Surrogate-model predictions

SnS$_2$(0001) [P$\bar{3}$m1]/CuAlS$_2$(101) [I$\bar{4}$2d] junction by ML-predicted r2SCAN+rVV10 → work of interfacial separation 0.3 J/m2
InGaO$_3$(0001) [P6$_3$/mmc]/BiTaO$_4$(010) [Pnna] junction by ML-predicted r2SCAN+rVV10 → work of interfacial separation 1 J/m2
P63/mmc Tm(0001) on Pnma MoO3(100) by ML-predicted r2SCAN+rVV10 (remark: this method failed a lab check: work of separation) → work of interfacial separation 5 J/m2
TiRe(110) [Pm$\bar{3}$m]/TiW(110) [Fd$\bar{3}$m] [bcc (110)] junction by ML-predicted r2SCAN+rVV10 → work of interfacial separation 6.4 J/m2